Estimates, from a fitted model

For each compound: ML-estimated bandgap [eV]; ML-estimated coefficient of thermal expansion [10⁻⁶/K]
Fe2Cd3O12Si3 = 2.72 6.0
Bi2Sr2S3O2 = 1.75 16.0
TlLaSiSe4 = 2.29 14.4
Mg3Sb0.54Bi1.46 = 0.14 21.4
monoclinic MgBi0.01Sb1.99S4 (C2/m) = 1.64 14.5
SnCoLa3Te7 = 0.41 12.8
orthorhombic AgHfNaS3 (Cmcm) = 2.03 16.9
CsRb3GdSe4S3 = 2.03 27.3
LiAgIn2HfS6 = 1.93 11.7
InFeGe2O7 = 2.63 6.0
AgGa0.86In0.14Te2 = 1.25 8.2
Sb2SeO2 = 1.48 17.1
BaCu0.4Ag1.6GeS4 = 2.24 12.4
Cs2Sn0.99Ga0.01I5.97 = 1.26 39.3
Mo0.39W0.61S2 = 2.03 7.2
NiSm2SrO5 = 2.45 11.7
DyRbSe2 = 3.05 16.0
orthorhombic Sm2SiZnO6 (Pnma) = 5.56 9.4
HfRb4Te4 = 2.44 28.0
Cs1.4Rb0.6S = 3.29 32.9
Sr3Y2V4O16 = 3.12 6.9
monoclinic Nb2Cu3LiO6 (C2/c) = 2.19 9.5
HfCa4P4 = 1.19 12.1
Zr2CsSe6 = 1.21 18.6
P0.6As0.4 = 0.21 10.6
In0.1Ga0.9As0.134Sb0.866 = 0.61 6.7
TbAg3Te3 = 0.60 15.8
YbAsSe4 = 1.07 14.4
AgSmEuS3 = 1.89 12.4
K2W1.94S0.06O7 = 3.52 18.3
trigonal Zr5Na4O12 (P-3m1) = 5.07 10.1
SrAl4Se1.4Te5.6 = 2.36 12.7